Machine-learned estimates follow: all values approximate what the named method would give, and none is a calculation or measurement. Some random noise has been added.

The relaxed work of separation for the Sb(0001)/Si-ended FeSi-type CoSi(111) interface after the addition of F at an areal density of 7.5 nm^-2 (remark: not checked against measurements), according to ML-predicted r2SCAN, is 0.17 J/m2.
The ML-predicted r2SCAN+rVV10 prediction for the relaxed work of adhesion of AgMg(110) in contact with CoSi2(111) (fluorite structure) across an interface containing 8.2 atoms of H per square nanometre (remark: this method has passed no lab check, and failed one on pairs that react) is 1.43 J/m².
In this work, the interfacial work of separation for CuAu(101) on MoO2(-101) (tugarinovite structure) with 12.9 Cl atoms per square nanometre between them (remark: this method has passed no lab check, and failed one on pairs that react) at the ML-predicted r2SCAN+rVV10 level is 1.59 J/m².
The predicted relaxed interfacial work of separation for a layer of Nb(110) on a substrate of S-ended Ti2SC(0001) (211 MAX structure) with F at an areal density of 7.9 nm^-2 sandwiched between them (remark: this method has passed no lab check, and failed one on pairs that react), using ML-predicted r2SCAN+rVV10, is 0.44 J/m2.
Q: What is the ML-predicted r2SCAN relaxed work of adhesion for an interface holding Cl at a dose of 6.2e14 cm^-2 between Ag(111) and Al-ended 211 MAX-type Ti2AlC(0001) (remark: not checked against measurements)? A: 0.3 J/m².
